Approximate values from a learned model for real and hypothetical materials (not calculations):

* Pt3Ga on GaN(000-1): ML-r2SCAN with HSE06 band edges (remark: this method failed a lab check) n-SBH 1.5 eV
* HfMo2 on Ge(110): ML-r2SCAN with HSE06 band edges (remark: this method failed a lab check) n-SBH 0.5 eV
* ScNi₂Ga/AlGaN₂(101̄0) interface: ML-r2SCAN with HSE06 band edges (remark: this method failed a lab check) n-SBH 1.7 eV
* Er5Si3 on Si(001), with segregated Sn: ML-r2SCAN with HSE06 band edges (remark: this method failed a lab check; 4f levels left out) n-SBH 0.2 eV
* Ru2B3 on 4H-SiC(0001): ML-r2SCAN with HSE06 band edges (remark: this method failed a lab check) n-SBH 1.4 eV
* Ti₅Ge₃/O-terminated diamond(100) interface: ML-r2SCAN with HSE06 band edges (remark: this method failed a lab check) n-SBH 3.1 eV
* Ti₂AlC/SiGe(110) interface: ML-r2SCAN with HSE06 band edges (remark: this method failed a lab check) n-SBH 0.5 eV
* VCoSi/Si(100) interface, with interfacial Ti: ML-r2SCAN with HSE06 band edges (remark: this method failed a lab check) n-SBH 0.5 eV
* CoGa3 on InP(001): ML-r2SCAN with HSE06 band edges (remark: this method failed a lab check) n-SBH 0.3 eV
* Mg2Au on SiGe(110): ML-r2SCAN with HSE06 band edges (remark: this method failed a lab check) n-SBH 0.8 eV
* RuGa on Ge(001): ML-r2SCAN with HSE06 band edges (remark: this method failed a lab check) n-SBH 0.7 eV
* TiS/6H-SiC(0001) interface: ML-r2SCAN with HSE06 band edges (remark: this method failed a lab check) n-SBH 0.4 eV
* TaPd2 on 4H-SiC(0001): ML-r2SCAN with HSE06 band edges (remark: this method failed a lab check) n-SBH 1.4 eV
* MoNi₄/diamond(100) interface: ML-r2SCAN with HSE06 band edges (remark: this method failed a lab check) n-SBH 4.4 eV
* HfGe₂/GaN(0001̄) interface: ML-r2SCAN with HSE06 band edges (remark: this method failed a lab check) n-SBH 1.2 eV
* YC₂/c-BN(001) interface: ML-r2SCAN with HSE06 band edges (remark: this method failed a lab check) n-SBH 3.2 eV